According to ML-r2SCAN, erbium aluminum carbide (Er$_4$AlC$_2$) (#63) has a resistivity ρ at 300 K of 93 μΩ·cm. At the ML-r2SCAN+rVV10 level, amorphous Ge67Mg24Ir9 oxide (remark: a learned potential made the glass) shows a modulus of elasticity in tension of 74 GPa. According to ML-r2SCAN, the point defect V$_{\mathrm{Ba}}^{0}$ in Ag$_9$NiSrBa$_6$Ge$_5$ (#160) (Ba-rich growth conditions) has a formation energy E$_f$ of 2.23 eV. According to ML-r2SCAN+rVV10, bismuth iridium sulfide (Bi$_3$IrS$_6$) (#11) has a conduction-band effective mass of 0.58 m₀. At the ML-HSE06 level, the (110) surface of NaB5N5(PF6) (P1) (from the bulk band edges) shows an E$_{vac}$ − E$_{VBM}$ of 8.03 eV. At the ML-BEEF-vdW, on RPBE's structures level, a (114)-oriented surface of MnRh$_4$Ga$_3$ intermetallic (#139) shows a BEEF-vdW hydrogen adsorption energy E$_{ads}$ of -0.44 eV. At the ML-r2SCAN and PBEsol+U level, bismuth indium rhenium oxide (Bi$_{12}$In$_{19}$ReO$_{48}$) (#5) shows a static dielectric constant κ of 27.7. According to ML-r2SCAN, La5Al3Ge3O18 (Cm) has a formation energy per atom of -3.11 eV atom⁻¹. According to ML-r2SCAN+rVV10, Pb(111) on LiF(001) (rock salt structure) (remark: this method failed a lab check) has an interfacial work of separation of 0.25 J/m². At the ML-r2SCAN level, a ZrN/SiGe (110) stack shows an interface energy per unit area of 1.66 J/m². At the ML-r2SCAN level, LaScZn$_4$ intermetallic (#191) shows a formation energy per atom of -0.43 eV atom⁻¹. At the ML-r2SCAN with HSE06's shift level, Al$_{0.68}$Ta$_{0.32}$O$_{1.82}$ glass (remark: a learned potential made the glass; this method failed a lab check) shows a predicted E$_g$ (Tauc) of 4.98 eV. At the ML-r2SCAN level, the a-SiO$_2$/a-HfO$_2$ heterostructure with a ternary oxide interlayer of 75 cation% Nd and 25 cation% Sc (remark: a learned potential made the glass; this method failed a lab check; the HfO2 is largely crystalline) shows a threshold voltage shift of -0.492 V. At the ML-r2SCAN+rVV10 level, BiSbTe (#62) shows a predicted electronic band gap of 0.00 eV. According to ML-HSE06, a neutral O vacancy in ZrCr2O8 (P213) (O-rich) has a formation energy E$_f$ of 2.55 eV. At the ML-r2SCAN+rVV10 level, 2L-HgSbTe$_3$ (remark: this method failed a lab check) shows a work of adhesion of 0.368 J/m². At the ML-PBEsol + SOC level, TbMn2 (Fd-3m) shows a resistivity ρ at 300 K of 116 μΩ·cm. At the ML-r2SCAN+rVV10 level, 2L-CrTe$_2$ (remark: this method failed a lab check) shows a work of adhesion of 0.509 J/m². At the ML-r2SCAN level, the magnesium–cadmium anti-site defect pair in ordered Mg$_{0.5}$Cd$_{0.5}$S (#115) (charge: 0) shows a formation energy of a close antisite pair of -0.04 eV. According to ML-r2SCAN+U, sodium strontium chromium fluoride (NaSrCrF$_6$) (#14) has a formation energy per atom of -3.49 eV atom⁻¹. According to ML-r2SCAN, Al$_2$Zr$_2$Ge$_3$O$_9$ (#62) has a high-frequency relative permittivity of 5.18. According to ML-r2SCAN+rVV10, Ag$_6$Nb$_2$TaRb$_3$F$_{24}$ (#2) has a hole effective mass m$_p$* of 12.8 m₀. According to ML-r2SCAN+rVV10, bilayer CrBr3 (remark: this method failed a lab check) has a work of adhesion of 0.202 J/m². At the ML-r2SCAN level, potassium tantalum niobium oxide (K$_2$TaNb$_3$O$_{11}$) (#1) (remark: without LO-TO splitting) shows a highest-frequency Γ mode without LO–TO splitting of 936 1/cm.